compound	symmetry	system	functional	remark	result
amorphous SiO2/HfO2 gate stack with 3.6×10¹⁴ cations/cm² in its 50% Be–50% Rb oxide dipole layer	-	-	ML-r2SCAN	a learned potential made the glass; this method failed a lab check; the HfO2 is largely crystalline	shift in threshold voltage -1.18 V
YCuS2(001)/FeSi(100), fit 3	-	-	ML-r2SCAN+rVV10 with HSE06 band edges	-	valence band lineup (YCuS2 measured from FeSi) -0.7 eV
LiCo2Ni5	Fmm2	(100) facet	ML-r2SCAN	-	work function φ 4.4 eV
amorphous SiO2/HfO2 with an oxide layer of 75% W and 25% In	-	-	ML-r2SCAN	a learned potential made the glass; this method failed a lab check; the HfO2 is largely crystalline	shift in threshold voltage -0.21 V
ZnPdF6	R-3	(01-12) surface, from the bulk band edges	ML-r2SCAN	-	ionisation energy 9.9 eV
Cr2Ga2IrO8	P4/mmm	-	ML-r2SCAN	-	formation energy per atom -1.9 eV per atom
Hf2Ga on O-terminated diamond(111)	-	-	ML-r2SCAN with HSE06 band edges	this method failed a lab check	Schottky barrier Φ_n 3.2 eV
Gd3AgGeS7	P6_3	interstitial silver diffusion, ion charge: 1, path: the easiest	ML-r2SCAN on a learned potential's paths	-	E_mig 0.2 eV
BaPbTi2O6	P6_3mc	-	ML-r2SCAN	-	static dielectric constant ε_0 87
Sc5ZrZn4	Cccm	-	ML-r2SCAN	-	bulk modulus 79 GPa
monolayer ZrNCl on Sn(101)	-	-	ML-r2SCAN+rVV10	-	ideal work of separation (unrelaxed) 0.3 J m⁻²
GaB12SbAs13	P-6m2	vacancy-mediated antimony self-diffusion, ion charge: 3, path: the easiest	ML-r2SCAN+rVV10 on a learned potential's paths	-	E_mig 2.4 eV